Machine-learning estimates, not calculations

[surrogate r²SCAN+rVV10] I-42d AgAlTe2(110) on I-43d Th3P4(110): separation work = 1.1 J/m²
[surrogate r²SCAN+rVV10] Fm-3m Rh(110) on I-42d AgInTe2(110) (remark: this method failed a lab check: work of separation): separation work = 2.5 J/m²
[surrogate r²SCAN+rVV10] nickel monosilicide (111) (Pnma) grown on RbO(011) (Immm) (remark: this method failed a lab check: work of separation): separation work = 0.6 J/m²
[surrogate r²SCAN+rVV10] beryllium(0001) on top of TaN-terminated tantalum nitride (11−21) (ε-TaN type) (remark: this method has passed no lab check, and failed one on pairs that react): ideal work of separation (W_sep) = 2.9 J/m²
[surrogate r²SCAN+rVV10] V2MoO8(010) (Cmm2) grown on Th2N2Te(103) (I4/mmm): separation work = 1.7 J/m²
[surrogate r²SCAN+rVV10] ErMg(100) (Pm-3m) grown on tantalum disilicide (10-10) (P6422): separation work = 3.5 J/m²
[surrogate r²SCAN+rVV10] iron platinum (101) (P4/mmm) grown on strontium telluride (100) (Fm-3m) (remark: this method failed a lab check: work of separation): separation work = 1.2 J/m²
[surrogate r²SCAN+rVV10] zirconium(0001) (P63/mmc) grown on tantalum ditelluride (20-1) (C2/m): separation work = 1.9 J/m²
[surrogate r²SCAN+rVV10] bismuth stannate (110) (Fd-3m) grown on indium arsenide (110) (F-43m): separation work = 0.6 J/m²
[surrogate r²SCAN+rVV10] iridium(111) (Fm-3m) grown on neodymium oxychloride (001) (P4/nmm) (remark: this method failed a lab check: work of separation): separation work = 0.5 J/m²
[surrogate r²SCAN+rVV10] P63/mmc Er(10-11) on I4/mmm NbGa3(101): separation work = 3.2 J/m²
[surrogate r²SCAN+rVV10] iron platinum (100) (P4/mmm) grown on germanium(100) (Fd-3m) (remark: this method failed a lab check: work of separation): separation work = 2.7 J/m²
[surrogate r²SCAN+rVV10] P4/mmm TaRu(110) on I4/mcm Ta2B(001): separation work = 5.2 J/m²
[surrogate r²SCAN+rVV10] CuNbO3(110) (C2/m) grown on YNiBi(110) (F-43m): separation work = 1.5 J/m²
[surrogate r²SCAN+rVV10] ZrRh3(100) (Pm-3m) grown on ErMg(111) (Pm-3m): separation work = 4.1 J/m²
[surrogate r²SCAN+rVV10] Im-3m Na(110) on R-3m NaInSe2(10-14) (remark: this method failed a lab check: work of separation): separation work = 0.8 J/m²